Surrogate-model predictions

At the ML-estimated HSE06 level, a Nb_Hf-Zr_Hf pair in m-HfO2 shows a binding energy Eb (positive = bound) for (Nb_Hf-Zr_Hf)⁺¹ from Nb_Hf⁺¹ + Zr_Hf⁰ of 0 eV. At the ML-estimated HSE06 level, a Sr_Cd-Sr_Cd pair in CdTe shows a binding energy Eb (positive = bound) for (Sr_Cd-Sr_Cd)⁰ from Sr_Cd⁰ + Sr_Cd⁰ of -0.04 eV. At the surrogate HSE06 level, a La_Zr-Mn_i pair in HfZrO4 [Pc, #7] (chemically ordered alloy) shows a binding energy Eb (positive = bound) for (La_Zr-Mn_i)⁺⁵ from La_Zr⁰ + Mn_i⁺⁵ of 0.76 eV. At the ML-HSE06 level, a Na_i-Na_i pair in 4H-SiC shows a binding energy Eb (positive = bound) for neutral defects of -0.02 eV.